Estimated by a model fitted to DFT

According to estimated HSE06, the Mn_i-Sc_Hf associate in polar orthorhombic HfO2 (space group Pca21) (remark: shallow levels aren't counted) has an E(4+/3+) - E_VBM of 1.14 eV.
According to ML-predicted HSE06, the F_C-Al_Si associate in 4H-SiC (remark: shallow levels aren't counted) has an E(2+/0) - E_VBM of 1.56 eV.